ML-r²SCAN+SOC gives Cd₈Hg₄PoTe₉S₂ (#2) an energy separation of the spin-split conduction bands of 0.0 meV.
ML-r²SCAN+rVV10 gives Ba₄TePtN₂ (#166) a ħω_p (intraband, unscreened) of 1.23 eV.
ML-DFT-r2SCAN gives Mg₂IrIn (#194) an average imaginary part of the interband relative permittivity (800–2500 nm) of 23.2.
ML-DFT-r2SCAN predicts that La₅Ru₂Pd (#140) has an imaginary dielectric function ε2 (interband only) at 3 eV of 14.7.